Predictions of a model fitted to DFT for possibly hypothetical materials (not first-principles results).

When amorphous Si65La19Sr16 oxide is calculated with an ML model of a learned potential, the density (d) is 3.48 g/cm³.
When non-crystalline silicon yttrium oxide (Y/(Si+Y) = 0.04) is calculated with an ML model of a learned potential, the density (d) is 2.28 g/cm³.
We ran an ML model of a learned potential on non-crystalline As–Sb–Te (2 at.% As, 17 at.% Sb and 81 at.% Te) and found that its density (d) is 6.04 g/cm³.
We ran an ML model of a learned potential on non-crystalline Ge–Si–Sb–Te–S (34 at.% Ge, 25 at.% Si, 9 at.% Sb, 14 at.% Te and 18 at.% S) and found that its density (d) is 4.16 g/cm³.